# Learned estimates of DFT results

Formula & Symmetry & Theory & Enthalpy of formation [eV per atom] \\
\hline
monoclinic Ca$_{2}$RuO$_{6}$ & Cm & ML-DFT-HSE06 & -1.64 \\